Read every value below as a machine-learned estimate of what the stated method would give, not as a calculation or measurement. Some random noise has been added.

[ML-predicted r2SCAN+rVV10] The relaxed adhesion energy (work per area to split the interface, minimized over which surface keeps the impurity) for the platinum(001)/zirconium silicate (100) boundary decorated with Cl at 1.20 monolayer coverage (remark: this method failed a lab check: a work of adhesion's change between two substrates) is 0.4 J/m².
The relaxed work of adhesion for a layer of Al3Sc(111) on a substrate of 4H-structured silicon carbide (11-20) with an amount of F equivalent to 1/2 ML sandwiched between them (remark: this method failed its lab check), according to ML-predicted r2SCAN+rVV10, is about 1.79 J/m².
Checked the ML-predicted HSE06 hybrid DFT E_b (> 0 is attractive) for neutral defects for H on Si's site next to interstitial Zn in zinc-blende SiGe (F-43m, an ordered alloy) and got 3.82 eV.
For the defect in α-Ge made by adding interstitial vanadium to a vacancy whose nearest neighbours include two Mg, we find the ML-predicted HSE06 hybrid DFT interstitial detachment energy (cost of moving the added interstitial far from the cluster, all species neutral) to be about 2.4 eV.
Note on the V3Ge (relaxed from COD 1538974)/silicon(110) interface with Be at a site normally held by Si (remark: an idealized interface): dopant segregation energy (positive if the dopant prefers the semiconductor interior to every interface site) with ML-predicted r2SCAN meta-GGA is -2.0 eV.
We consider a pair made of aluminum-site germanium and a carbon interstitial defect in corundum (Al₂O₃), for which the ML-predicted HSE06 hybrid DFT complex binding energy for neutral defects (> 0 is attractive) is 4.28 eV.
Density functional theory with ML-predicted HSE06 hybrid DFT puts the association energy (positive = bound) for neutral pair from neutral constituents for Br on Ge's site next to H on Ge's site in zinc-blende SiGe (F-43m, an ordered alloy) at about 2.9 eV.
If ML-predicted r2SCAN meta-GGA is used for Sn on the Ge sublattice in the interfacial region of Ru2Si/germanium(111) (remark: an idealized interface), the resulting dopant segregation energy (positive if the dopant prefers the semiconductor interior to every interface site) is -0.3 eV.
In ML-predicted r2SCAN meta-GGA, the segregation energy (minimum dopant energy over interface sites minus its energy within the semiconductor) associated with Pd at an interstitial site at the VRh/silicon(100) interface (remark: an idealized interface) is about -1.27 eV.
Result for Sb on the Ge sublattice at the plane of contact between zirconium monosilicide and germanium(110) (remark: an idealized interface), ML-predicted r2SCAN meta-GGA level, segregation energy (dopant energy at the best interface site minus that inside the semiconductor): -1.03 eV.
As for an extra Mo atom between lattice sites at the junction of Ta5B6 and silicon(110) (remark: an idealized interface), the minimum segregation energy (interface minus semiconductor interior, at the most favourable site) with ML-predicted r2SCAN meta-GGA comes out at about -1.05 eV.
